# Values estimated by a neural network for possibly hypothetical materials (not first-principles results)

amorphous Si14.7P14.4Y2.2O68.7 was studied in ML-r2SCAN+rVV10 (remark: a learned potential made the glass), where its formation energy E_f equals -2.7 eV per atom.
amorphous Ta15.1Al12.5Sn5.3O67.1 was studied in ML-r2SCAN+rVV10 (remark: a learned potential made the glass), where its formation energy E_f equals -2.9 eV per atom.
amorphous Hf63Zr37 oxynitride with 60% N was studied in ML-r2SCAN+rVV10 (remark: a learned potential made the glass), where its formation energy E_f equals -2.5 eV per atom.
Within ML-r2SCAN+rVV10, amorphous In50Mg19W18Sn13 oxide (remark: a learned potential made the glass) is found to have a formation energy E_f of -2.1 eV per atom.
Within ML-r2SCAN+rVV10, amorphous Si53K29P12Mg6 oxide (remark: a learned potential made the glass) is found to have a formation energy E_f of -2.8 eV per atom.
Within ML-r2SCAN+rVV10, amorphous Zn43.9La4.9O51.2 (remark: a learned potential made the glass) is found to have a formation energy E_f of -1.8 eV per atom.
Within ML-r2SCAN+rVV10, amorphous Ta19.5Hf5.7Ti4.8O69.9 (remark: a learned potential made the glass) is found to have a formation energy E_f of -3.2 eV per atom.
Within ML-r2SCAN+rVV10, amorphous Al23Ca9.7Si7.7O59.6 (remark: a learned potential made the glass) is found to have a formation energy E_f of -3.2 eV per atom.
Within ML-r2SCAN+rVV10, amorphous Ti55Zr27Hf18 oxide (remark: a learned potential made the glass) is found to have a formation energy E_f of -3.5 eV per atom.
titanium-zirconium-boron glass (43 at.% Ti, 29 at.% Zr and 28 at.% B) was studied in ML-r²SCAN (remark: a learned potential made the glass), where its formation energy E_f equals -0.2 eV per atom.
Within ML-r2SCAN+rVV10, amorphous Sn19.6Si11.7Mg3.1O65.6 (remark: a learned potential made the glass) is found to have a formation energy E_f of -2.2 eV per atom.
amorphous Ti16.1Zr9Ta7.1O67.8 was studied in ML-r2SCAN+rVV10 (remark: a learned potential made the glass), where its formation energy E_f equals -3.3 eV per atom.
Within ML-r²SCAN, amorphous Fe52Ni38Ta10 (remark: a learned potential made the glass) is found to have a formation energy E_f of 0.0 eV per atom.
Within ML-r2SCAN+rVV10, amorphous Si97Ca3 oxynitride with 50% N (remark: a learned potential made the glass) is found to have a formation energy E_f of -1.9 eV per atom.
amorphous bismuth-arsenic-tellurium (42 at.% Bi, 11 at.% As and 47 at.% Te) was studied in ML-r2SCAN+rVV10 (remark: a learned potential made the glass), where its formation energy E_f equals -0.1 eV per atom.
Within ML-r2SCAN+rVV10, amorphous Zr25.8La7.3Y1.7O65.2 (remark: a learned potential made the glass) is found to have a formation energy E_f of -3.7 eV per atom.